Estimates only: a machine-learned model predicted what each named method would give, and no value below is a calculation or measurement. Some random noise has been added.

Entry for a pair of adjacent defects in Si comprising a substitutional Sb atom and the P-on-Si substitution: ML-predicted HSE06 pair stabilization energy (energy saved by combining two neutral defects into a neutral complex) = 0.40 eV.
Here the work of separation for a layer of Rh(111) on a substrate of WO3(010) (monoclinic tungsten trioxide structure) with 9.0 atoms of H per square nanometre sandwiched between them (remark: this method failed a lab check: a work of adhesion's change between two substrates) is given by ML-predicted r2SCAN+rVV10 as 0.7 J/m2.
In this work, the segregation energy (final minus initial energy as the dopant leaves the semiconductor interior for the best interface site) for the Cl_i defect at the Ge(110) face beneath a layer of NbIr3 (remark: an idealized interface) at the ML-predicted r2SCAN level is -3.2 eV.
ML-predicted HSE06 | a cluster of four Bi substituted next to a vacancy in silicon with interstitial Sc attached | trap binding energy (last interstitial only, all species neutral, positive if trapped) | 0.9 eV
As for a single Cu interstitial and substitutional Co on the Si site in adjacent positions in the SiGe (F-43m) lattice (remark: all defects neutral), the binding energy with ML-predicted HSE06 comes out at 1.9 eV.
Evaluating the defect-defect binding energy for one Sb atom in place of a host Zn atom adjacent to the Cr interstitial in zinc-blende ZnS (remark: all defects neutral) with ML-predicted HSE06 gives 2.1 eV.
The ML-predicted HSE06 number for the interstitial binding energy (relative to the existing neutral cluster and a distant neutral interstitial, positive if bound) of Ge containing a single Na interstitial attached to the As3V complex is 1.7 eV.
Checked the ML-predicted HSE06 neutral-state binding energy for the Co_i defect and one Cu atom in place of a host In atom on neighbouring sites in bixbyite In2O3 and got 3.24 eV.
For the neutral binding energy (referenced to the two isolated neutral defects, positive if pairing is favoured) of Sb at a site normally held by Sc paired with a vacancy left by a missing Sc atom at nearest-neighbour distance in bixbyite Sc2O3, ML-predicted HSE06 yields 6.2 eV.
The neutral-pair binding energy (positive when the pair is more stable than its separate neutral parts) obtained with ML-predicted HSE06 for the Si vacancy with the Sr-on-Si substitution as its nearest neighbour in SiGe, ordered as zinc blende (the real alloy is random) is 2.90 eV.
The interface segregation energy (lowest-energy interface site minus semiconductor bulk site) for the Se-on-Ge substitution sitting between the Li film and the Ge(110) surface (remark: an idealized interface), according to ML-predicted r2SCAN, is -2.9 eV.
Note that the ML-predicted HSE06 binding energy (drop in energy from two distant neutral defects to one neutral pair) for the first-neighbour pair formed by the Mo-on-Hf substitution and a vacant Hf site in polar orthorhombic HfO2 is about 2.7 eV.
For a complex of vanadium at an interstitial site and the Na_Be substitutional defect at nearest-neighbour separation in BeO, the pairing energy (isolated neutral defects minus neutral pair, positive if bound) at the ML-predicted HSE06 level of theory is 7.3 eV.
